| Formula | Symmetry | Method | m$_{h}$* [mₑ] |
|---|---|---|---|
| BiNpSr$_{2}$O$_{6}$ | P1, No. 1 | ML-r2SCAN meta-GGA | 6.0 |
| ordered Ba$_{0.6}$Sr$_{0.4}$BiRhS$_{3}$ | R$\bar{3}$c, No. 167 | ML-r2SCAN+rVV10 | 1.90 |
| Cu$_{2}$AgCsSe$_{2}$ | C2/m, No. 12 | ML-r2SCAN+rVV10 | 0.66 |
| VAgLaBaO$_{6}$ | P1, No. 1 | ML-r2SCAN+U | 2.69 |
| Ac5B4N9 | Pbcm | ML-r2SCAN meta-GGA | 2.31 |
| Ba$_{6}$H$_{4}$ClBrTe$_{3}$ | P2$_{1}$/c, No. 14 | ML-r2SCAN+rVV10 | 1.47 |
| Mo$_{3}$ZnMgBa$_{4}$O$_{14}$ | Cm, No. 8 | ML-r2SCAN meta-GGA | 5.0 |
| PbAgCsF$_{6}$ | P312, No. 149 | ML-r2SCAN meta-GGA | 38 |
| NiMo$_{2}$YO$_{6}$ | P1, No. 1 | ML-r2SCAN+U | 7.2 |
| UNiBa$_{3}$Se$_{6}$ | R$\bar{3}$c, No. 167 | ML-r2SCAN+rVV10 | 4.2 |
| YAsSe | Pnma | ML-r2SCAN+rVV10 | 0.43 |
| TlLiPo | P4/nmm, No. 129 | ML-r2SCAN meta-GGA | 0.39 |
| PbZnNiO4 | Imma | ML-r2SCAN+U | 2.13 |
| TiSi$_{7}$As$_{8}$S$_{8}$ | P1, No. 1 | ML-r2SCAN+rVV10 | 1.64 |
| Pu2Sn3BiF17 | P2/c | ML-r2SCAN meta-GGA | 10.3 |
| C$_{10}$H$_{10}$FAgO$_{3}$S | P$\bar{1}$, No. 2 | ML-r2SCAN+rVV10 | 6.9 |
| SrRb$_{4}$F$_{6}$ | R$\bar{3}$c, No. 167 | ML-r2SCAN+U | 20.6 |
| AlZnNaF$_{6}$ | P$\bar{3}$1c, No. 163 | ML-r2SCAN meta-GGA | 22.5 |
| WThSrO$_{6}$ | R3c, No. 161 | ML-r2SCAN meta-GGA | 3.8 |
| In$_{6}$Cd$_{2}$MgI$_{24}$ | C2/m, No. 12 | ML-r2SCAN+rVV10 | 2.82 |
| In$_{3}$ZnAsSe$_{4}$ | P1, No. 1 | ML-r2SCAN+rVV10 | 0.63 |
| Ac2NiVO6 | R-3 | ML-r2SCAN+U | 6.4 |
| UIn$_{2}$O$_{6}$ | P321, No. 150 | ML-r2SCAN meta-GGA | 3.3 |
| CaZr2O2N2 | Pnma | ML-r2SCAN meta-GGA | 1.01 |